# Estimates from a network trained on simulations for possibly hypothetical materials (not simulated directly)

tetragonal Ti3N5 (101) [I4/m]
functional: ML-r2SCAN
adsorption energy of H by r2SCAN: -0.81 eV

NiBiSb [P213], (100) surface
functional: an ML model of the study of adsorption in HSE06+D4 (starting from r²SCAN's structures)
adsorption energy of F by HSE06+D4: -0.13 eV

monoclinic Cu2GeI8 (110) [C2/m]
functional: an ML model of the study of adsorption in HSE06+D4 (starting from r²SCAN+rVV10's structures)
adsorption energy of CO by HSE06+D4: -0.19 eV

InTiWN2 [P3m1], (01-11) surface
functional: ML-RPBE
adsorption energy of CO by RPBE: -1.27 eV

orthorhombic YPt2In (101) [Pnma]
functional: an ML model of the study of adsorption in HSE06+D4 (starting from r²SCAN's structures)
adsorption energy of CO by HSE06+D4: -1.62 eV

cubic YCu3 (111) [Pm-3m]
functional: ML-r2SCAN
adsorption energy of F by r2SCAN: -2.49 eV

monoclinic Hf (11-2) [Cm]
functional: ML-RPBE
adsorption energy of OH by RPBE: -2.20 eV

cubic Pd2AgSb (211) [Fm-3m]
functional: ML-r2SCAN
adsorption energy of OOH by r2SCAN: 3.69 eV

rhombohedral ordered Hf0.5Zr0.5P (10-14) [R-3m]
functional: ML-RPBE
adsorption energy of S by RPBE: -1.01 eV

tetragonal Mn3Al (001) [P4/mmm]
functional: ML-RPBE
adsorption energy of O by RPBE: -1.26 eV

Hf3IrGe3 [C2/m], (20-1) surface
functional: ML-r2SCAN
adsorption energy of NH2 by r2SCAN: -1.41 eV

orthorhombic Mg6Ni5Ir (010) [Cmmm]
functional: ML-RPBE
adsorption energy of H by RPBE: -0.71 eV